Approximate values from a learned model for known or invented materials (not simulated directly)

| crystal | space group | theory | ΔH_f [eV atom⁻¹] |
|---|---|---|---|
| La3SN2 | P-3m1 | ML-r²SCAN | -1.86 |
| La5PdAu2 | Pbam | ML-r²SCAN | -0.65 |